Estimates for ideal, clean interfaces

| Compound | Functional | Remark | Work of separation [J/m2] |
|---|---|---|---|
| SnF4(001)/Si3Ge(210) [diamond structure (310)] stack | estimated r2SCAN+rVV10 | - | 1.4 |
| TmIn3(100)/KBr(100) stack | estimated r2SCAN+rVV10 | this method failed a lab check: work of separation | 0.58 |
| P21/c NdPO4(010) on I4/mcm AgAuF4(110) | estimated r2SCAN+rVV10 | - | 0.67 |
| fcc Co(100)/ZrGe(010) stack | estimated r2SCAN+rVV10 | - | 3.57 |